Estimates, from a fitted model

# ML-estimated bandgap [electron-volts]
Ba0.1Sr1.9Fe2O5 | 2.06
CsLuSe2 | 3.13
HfTl4Te4 [P-1] | 0.91
CsDyMnTe3 | 1.55
BaEu4TaNO8 | 2.14
Zn2SCl2O3 | 5.48
Li2PtBr4 | 1.98
LuMn2O4 | 1.47
K2GdAl3H14 | 4.40
Sm2IO3 | 3.99
PdHfS3 [No. 62] | 1.25
PrCuTe2 | 0.92
In0.95Ga0.05As | 0.45
GaCuSe0.6S1.4 | 2.21
barium metatantalate (BaTa2O6) | 3.65
Na0.1Ag1.9WO4 | 3.25
CsAu0.84Br2.91F0.09 | 1.55
KSr2Ta3O10 | 3.79
S2Cr2F2O17 | 2.46
Ni0.4Ba0.6O [No. 166] | 1.67
Rb3NaGe3Se8 | 2.24
Te2As2O9 | 3.93
KBa2AlS4 | 4.00
Ba3Al2As4 | 1.38